These calculated values have been blurred a little, so none is exact.

Approximate DFT-HSE06 conduction band discontinuity ΔEc (positive if higher in Al0.25Ga0.75N) for the Al0.25Ga0.75N/GaN(0001) heterojunction: about 0.43 eV.
For the In0.25Ga0.75As/GaAs(001) heterojunction, the conduction band discontinuity ΔEc (positive if higher in In0.25Ga0.75As) expected from approximate DFT-r2SCAN is -0.33 eV.
The approximate DFT-HSE06 data give the conduction band discontinuity ΔEc (positive if higher in In0.5Ga0.5As) for the interface of In0.5Ga0.5As on InP(001) as -0.3 eV.
Q: What is the approximate DFT-HSE06 conduction band discontinuity ΔEc (positive if higher in Si0.5Ge0.5) for the Si0.5Ge0.5-on-Si(001) heterojunction (remark: the alloy is an ordered stand-in)? A: about 0.07 eV.
